# Values estimated by a neural network for real and hypothetical materials

## Br4Tl2Zn in P4/mmm, #123
ML-r2SCAN+rVV10 results
effective hole mass: 1.01 m_e

## CsSm(CO3)2 in C2/c, Co on Sm's site, in the growth that favours it most
ML-r2SCAN with HSE06 band edges results
remark: further charges may be stable
formation energy with the Fermi level at midgap: 0.81 eV

## AlF6In2Tl in Cmc2_1, #36
ML-r2SCAN results
average electron effective mass: 0.69 m_e

## InAlP (In content 62.5%)–GaAsP (P content 37.5%) heterointerface grown on AlAs(001)
ML-HSE06 with spin–orbit coupling results
remark: this method failed a lab check
CBO (GaAs0.625P0.375 relative to In0.625Al0.375P): -0.11 eV